Output of a DFT surrogate for known or invented materials

* Fm-3m Al(100) on R3m Sb2TeSe2(0001): ML-r2SCAN+rVV10 with HSE06 band edges (remark: this method failed a lab check) n-type Schottky barrier -0.19 eV
* Pmmn Cu₃Sn(001) contact to I4₁/amd NbBO₄(110): ML-r2SCAN+rVV10 with HSE06 band edges (remark: this method failed a lab check) n-type Schottky barrier 0.47 eV
* Pm3̄m HoRh(110) contact to R3̄m Bi₂Te₃(0001): ML-r2SCAN+rVV10 with HSE06 band edges (remark: this method failed a lab check; 4f levels left out) n-type Schottky barrier -0.66 eV
* P63/m Ti3Se4(10-10) on F-43m ZnS(110): ML-r2SCAN+rVV10 with HSE06 band edges (remark: this method failed a lab check) n-type Schottky barrier 0.90 eV